ML-r²SCAN predicts that Sc<sub>4</sub>Te<sub>3</sub> (Cmmm) has a room-temperature resistivity of 82 micro-ohm cm.
ML-r2SCAN+rVV10 with HSE06 band edges predicts that Sr<sub>2</sub>PdO<sub>3</sub>(001) with an YNiSb(110) overlayer has a hole barrier from YNiSb into Sr<sub>2</sub>PdO<sub>3</sub> of 1.58 eV.
ML-r2SCAN with HSE06 band edges predicts that the WIr/SiGe(110) interface (remark: this method failed a lab check) has an n-type barrier height of 0.73 eV.
ML-r²SCAN gives an YMnGa(510) slab (C222) a work function φ of 3.66 eV.
ML-r2SCAN+rVV10 with HSE06 band edges gives a MgPd(100) contact to AgTaF<sub>6</sub>(001) (remark: this method failed a lab check) an n-type barrier height of 0.97 eV.
ML-r²SCAN predicts that Y9In5Se21 (R3) has a hole mass of 1.98 m₀.
ML-r2SCAN with HSE06 band edges gives N on O's site in Ca2WO5 (C2) (remark: further charges may be stable) a transition level ε(0/1-) measured from the VBM of 1.95 eV.
ML-r2SCAN+rVV10 with HSE06 band edges gives the HfTe<sub>2</sub>/ML GaS junction (remark: this method failed a lab check) an n-type barrier height of 1.27 eV.
ML-r²SCAN predicts that ScTaO<sub>4</sub> (scandium orthotantalate) (C2/m) has an elastic shear modulus of 59 GPa.
ML-r²SCAN predicts that a stack with a mixed oxide of niobium (75%) and tin (25%) between amorphous SiO<sub>2</sub> and amorphous HfO<sub>2</sub> (remark: a learned potential made the glass; this method failed a lab check; the HfO2 is largely crystalline) has a threshold voltage shift of -0.217 V.
ML-r2SCAN+rVV10 gives amorphous B–C–N (4 at.% B, 93 at.% C and 3 at.% N, density 2.846 g/cm³) (remark: a learned potential made the glass) a Young's modulus of elasticity of 552 GPa.
ML-r2SCAN+rVV10 predicts that SrLaCu<sub>2</sub>Ir<sub>2</sub>Rh<sub>2</sub>Au<sub>2</sub> (P1) has an elastic shear modulus of 50 GPa.
ML-HSE06 + SOC gives the In<sub>0.8125</sub>Al<sub>0.1875</sub>As<sub>0.625</sub>Sb<sub>0.375</sub>–Al<sub>0.6875</sub>In<sub>0.3125</sub>As heterointerface (substrate: AlAs<sub>0.5625</sub>Sb<sub>0.4375</sub>(110)) (remark: this method failed a lab check) an electron barrier from In<sub>0.8125</sub>Al<sub>0.1875</sub>As<sub>0.625</sub>Sb<sub>0.375</sub> into In<sub>0.3125</sub>Al<sub>0.6875</sub>As of 0.39 eV.
ML-r²SCAN gives Hf3N2 (R-3m) a room-temperature resistivity of 30.4 micro-ohm cm.
ML-HSE predicts that Zn<sub>3</sub>Si<sub>2</sub>O<sub>7</sub> (C222<sub>1</sub>) has a predicted band gap of 4.89 eV.
ML-r²SCAN gives La<sub>2</sub>Sc<sub>2</sub>Si<sub>8</sub>Ni<sub>6</sub>IrRh (P1) a bulk modulus K of 146 GPa.
ML-r²SCAN predicts that Cs<sub>2</sub>Mg<sub>3</sub>Te<sub>4</sub> (Ibam) has a bulk modulus K of 18.0 GPa.
ML-r2SCAN with HSE06 band edges predicts that ScCu on AlGaN2(0001) (remark: this method failed a lab check) has an n-type barrier height of 1.32 eV.
ML-r2SCAN+rVV10 with HSE06 band edges gives Fdd2 Au2O3(100) on I4/mmm CaO2(001) a hole barrier from Au<sub>2</sub>O<sub>3</sub> into CaO<sub>2</sub> of 0.17 eV.
ML-GGA-PBEsol predicts that a NaGaAl<sub>2</sub>(331) slab (Fm-3m) has a work function φ of 3.38 eV.
ML-r2SCAN+rVV10 predicts that the (031) surface of Bi2SeS2 (Immm) has an IP of 5.44 eV.
ML-r2SCAN with HSE06 band edges gives ScB12 on N-terminated diamond(110) (remark: this method failed a lab check) an n-type barrier height of 2.52 eV.
ML-GGA-PBEsol predicts that GaTi<sub>2</sub>SiN<sub>5</sub> (C222<sub>1</sub>) has an E<sub>form</sub> of -1.14 eV/atom.
ML-r2SCAN+rVV10 predicts that TiAl(110)/Ta<sub>2</sub>O<sub>5</sub>(100), lattice match 2 (remark: this method failed a lab check) has an ideal work of separation (W<sub>sep</sub>) of 1.98 J/m².
ML-r2SCAN with hybrid band edges gives a Si channel with an amorphous SiN<sub>0.8</sub>O<sub>0.8</sub> dielectric (remark: a learned potential made the glass; this method failed a lab check) a conduction band offset (barrier for electrons) of 2.35 eV.
ML-r²SCAN predicts that a CaNi<sub>2</sub>P<sub>2</sub>(114) slab (I4/mmm) has a surface energy γ of 1.12 J/m².
ML-r2SCAN+rVV10 with HSE06 band edges gives a TiN(100) contact to PbZrO<sub>3</sub>(011), lattice match 2 (remark: this method failed a lab check) an n-type barrier height of 0.43 eV.
ML-r2SCAN with HSE06's shift predicts that amorphous Ge25Sb12Se43Te20 (remark: a learned potential made the glass; this method failed a lab check) has a predicted optical band gap (Tauc) of 1.07 eV.
ML-HSE gives Se on Cd's site in Cd2TeSe (R3m) (remark: further charges may be stable) a transition level ε(1+/0) measured from the VBM of 0.19 eV.
ML-r²SCAN predicts that Pd<sub>6</sub>GaBi (I-42m) has a bulk modulus K of 152 GPa.
ML-HSEsol gives La<sub>4</sub>InAs<sub>3</sub>S<sub>12</sub> (Pnma) an electronic part of the relative permittivity (ε<sub>el</sub>) of 7.43.
ML-DD-RSH-CAM predicts that a V<sub>S</sub> center in AgSrPS<sub>4</sub> (Pna2<sub>1</sub>) (remark: further charges may be stable) has a transition level ε(1+/0) measured from the VBM of 1.18 eV.